{"formula": "amorphous gallium-indium-selenium (13 at.% Ga, 4 at.% In and 83 at.% Se)", "xc": "ML-r2SCAN with HSE06's shift", "remark": "a learned potential made the glass; this method failed a lab check", "predicted Tauc gap [eV]": 1.31}
{"formula": "orthorhombic MnInF3(010) surface", "sg": "Ama2", "xc": "ML-r2SCAN+U", "surface energy [J/m²]": 0.24}